At the ML-r2SCAN level, the NbRh/O-terminated diamond(001) metal-semiconductor junction shows an areal energy density of the interface of -3.24 J/m^2. At the ML-r2SCAN level, the Ni3Sb/AlGaSb2(001) metal-semiconductor junction shows an areal energy density of the interface of 0.51 J/m^2. At the ML-r2SCAN level, the TiSi/BeTe(110) metal-semiconductor junction shows an areal energy density of the interface of 1.00 J/m^2. According to ML-r2SCAN, the CoSi/c-BN(001) metal-semiconductor junction has an areal energy density of the interface of 4.41 J/m^2. According to ML-r2SCAN, the Ta2Ni/Ge(110) metal-semiconductor junction has an areal energy density of the interface of 0.73 J/m^2. According to ML-r2SCAN, the Co/AlN(10-10) metal-semiconductor junction has an areal energy density of the interface of 3.41 J/m^2. According to ML-r2SCAN, the PtSb/3C-SiC(001) metal-semiconductor junction has an areal energy density of the interface of 0.85 J/m^2. According to ML-r2SCAN, the Zr2Rh/SiGe(001) metal-semiconductor junction has an areal energy density of the interface of -0.51 J/m^2. At the ML-r2SCAN level, VRh on 4H-SiC(000-1) shows an areal energy density of the interface of 0.66 J/m^2. According to ML-r2SCAN, RhGe on diamond(110) has an areal energy density of the interface of 4.27 J/m^2. According to ML-r2SCAN, the TaSn2/diamond(001) metal-semiconductor junction has an areal energy density of the interface of 4.25 J/m^2. According to ML-r2SCAN, Ir2P on GaP(001) has an areal energy density of the interface of 0.81 J/m^2. At the ML-r2SCAN level, CoAl on H-terminated diamond(111) shows an areal energy density of the interface of 1.07 J/m^2. According to ML-r2SCAN, the GdSi2/Ge(001) metal-semiconductor junction has an areal energy density of the interface of -0.17 J/m^2. At the ML-r2SCAN level, the NbCrN/AlN(0001) metal-semiconductor junction shows an areal energy density of the interface of 0.72 J/m^2. At the ML-r2SCAN level, LuSi on GaN(10-10) shows an areal energy density of the interface of 0.72 J/m^2.